compound & theory & remark & result \\
\hline
amorphous Si46Al38Sc16 oxynitride with 35% N & ML-DFT-HSE06 & a learned potential made the glass & predicted gap with tail states 4.18 eV \\
amorphous Sb75Al25 oxide & ML-DFT-r2SCAN & a learned potential made the glass & predicted gap with tail states 2.53 eV \\
glassy silicon aluminum yttrium oxide (Al/(Si+Al+Y) = 0.37, Y/(Si+Al+Y) = 0.11) & ML-DFT-HSE06 & a learned potential made the glass & predicted gap with tail states 5.74 eV \\
glassy Ge–Sb–Te–Se (26 at.% Ge, 33 at.% Sb, 11 at.% Te and 30 at.% Se) & ML-r2SCAN+D3 & a learned potential made the glass & predicted gap without tail states 1.10 eV \\
amorphous Al50La50 oxynitride with 36% N & ML-DFT-r2SCAN & a learned potential made the glass & predicted gap with tail states 2.66 eV \\
glassy SiTiON (32.2 at.% Si, 2.4 at.% Ti, 57.5 at.% O and 7.8 at.% N) & ML-DFT-r2SCAN & a learned potential made the glass & predicted gap with tail states 2.62 eV \\
amorphous Si49Ta40Y11 oxide & ML-DFT-HSE06 & a learned potential made the glass & predicted gap with tail states 5.08 eV \\
amorphous Si26Ge4Se70 & ML-DFT-HSE06 & a learned potential made the glass & predicted gap without tail states 2.79 eV \\
glassy Ge–As–Sb–Te–Se (7 at.% Ge, 26 at.% As, 8 at.% Sb, 27 at.% Te and 32 at.% Se) & ML-DFT-HSE06 & a learned potential made the glass & predicted gap without tail states 1.70 eV \\
amorphous S53Sr24Al23 oxynitride with 8% N & ML-DFT-HSE06 & a learned potential made the glass & predicted gap with tail states 5.00 eV \\
amorphous Si65Ta26Al9 oxynitride with 18% N & ML-DFT-HSE06 & a learned potential made the glass & predicted gap with tail states 3.72 eV \\
glassy Ge–Si–Se (24 at.% Ge, 23 at.% Si and 53 at.% Se) & ML-r2SCAN+D3 & a learned potential made the glass & predicted gap without tail states 1.74 eV \\